Surrogate-model predictions

PtGe$_2$ (110) [Pnnm]/TiPtGe (100) [F$\bar{4}$3m] junction / ML-estimated r2SCAN+rVV10 (remark: this method failed a lab check: work of separation) / ideal work of separation (W$_{sep}$): 2.32 J/m2